# Predictions of a model fitted to DFT for known or invented materials

When AgNiO$_2$(101) (Pmn2$_1$) is calculated with ML-RPBE, the energy of carbon adsorption with the revised Perdew–Burke–Ernzerhof (RPBE) functional is 3.0 eV.

We ran ML-RPBE on CdSr$_3$Si$_2$(10$\bar{2}$) (P2$_1$/c) and found that its DFT-RPBE HCOO adsorption energy is -2.8 eV.